Machine-learning estimates, not calculations

Interstitial Ni next to interstitial vanadium (V, which isn't a vacancy) in C [Fd-3m] was studied in ML-HSE06 (remark: shallow levels aren't counted), where its (+3/+2) triple donor level above the valence band equals 0.27 eV.